crystal  symmetry  case  functional  remark  result
Li3AlGa2C3  Fddd, no. 70  -  ML-r²SCAN  -  mean linear thermal expansion at 300 K 13.0 ppm/K
film of Ti3AlC2 on Cd2SeTe(001)  -  -  ML-r²SCAN  -  interface energy -1.32 J/m²
film of Pt5Ga3 on Cd2SeTe(001)  -  -  ML-r²SCAN  -  interface energy 0.74 J/m²
Ge0.84375Si0.15625/Ge0.65625Si0.34375 heterostructure on a (001) Si0.75Ge0.25 substrate  -  -  ML-HSE06 with spin–orbit coupling  this method failed a lab check  electron barrier from the first layer into the second -0.08 eV
Bi0.5Y0.5InO3/PbHfO3 heterostructure on a (001) CaTiO3 substrate  -  -  an ML model of a dielectric-dependent hybrid with spin–orbit coupling  this method failed a lab check  electron barrier from the first layer into the second -1.30 eV
Cs8La4CdHgCl24  P2_12_12_1, no. 19  -  ML-HSE  -  electronic permittivity 2.78
monolayer BiOI on Ti2CCl2  -  -  ML-r2SCAN+rVV10 with HSE06 band edges  this method failed a lab check  electron barrier -0.04 eV
LiAc4AuO8  Cmmm  -  ML-r²SCAN  -  electron effective mass 0.96 m_e
ZnGeAs2 (zinc germanium diarsenide)  I-42d, no. 122  Li-for-Zn substitution, at the chemical potential limit most favorable to the defect  ML-r2SCAN with HSE06 band edges  further charges may be stable  formation energy with Fermi level in mid gap 0.23 eV
Ca2Mg2SiO6  P2_1, no. 4  one silicon and one magnesium atom with their lattice sites swapped, charge: 0  ML-r²SCAN  -  energy to exchange two nearby atoms 2.09 eV
cubic ZnSe(110) covered by monoclinic TaTe2(20-1)  -  -  ML-r2SCAN+rVV10  this method failed a lab check  work of separation 0.25 J/m²
Ac(HF)(BF4)2F  P21/m  -  ML-HSE  -  predicted band gap 10.05 eV
crystalline AgNi/a-HfO2 interface  -  -  ML-r²SCAN  a learned potential made the glass; this method failed a lab check  effective work function 4.41 eV
NbWO4  I4_1md, no. 109  (103) surface plane  ML-RPBE  -  adsorption energy of O by RPBE -1.18 eV
Au(001) in contact with orthorhombic perovskite-structured LaGaO3(100)  -  -  ML-r2SCAN+rVV10 with HSE06 band edges  -  electron barrier 2.49 eV
NaLi4H5  R-3m, no. 166  -  ML-r²SCAN  -  shear modulus 27.8 GPa
In0.9375Al0.0625As0.625P0.375/Al0.75Ga0.25As0.5Sb0.5 heterostructure on a (001) InP substrate  -  -  ML-HSE06 with spin–orbit coupling  this method failed a lab check  hole barrier from the first layer into the second -0.18 eV
1L-HfSe2 on a Ru(0001) electrode  -  -  ML-r2SCAN+rVV10  -  unrelaxed work of separation 1.37 J/m²
EuScCu3P3  R-3m, no. 166  -  ML-r²SCAN  -  plasma frequency 2.10 eV
CuSi2P3  C2  -  ML-HSE  -  predicted band gap 0.99 eV
Cu2GaAlSe4  I-4  Fe on Cu's site, in the growth that favours it most  ML-r2SCAN with HSE06 band edges  further charges may be stable  formation energy with Fermi level in mid gap 0.52 eV
hexagonal AgCoO2(0001) covered by cubic BAs(110)  -  -  ML-r2SCAN+rVV10  this method failed a lab check  work of separation 1.57 J/m²
Ga0.8125In0.1875As/Ga0.625In0.375As heterostructure on a (001) Si0.75Ge0.25 substrate  -  -  ML-HSE06 with spin–orbit coupling  this method failed a lab check  hole barrier from the first layer into the second -0.07 eV
Mo5NiGa6  Cmmm, no. 65  -  ML-r²SCAN  -  bulk modulus 191 GPa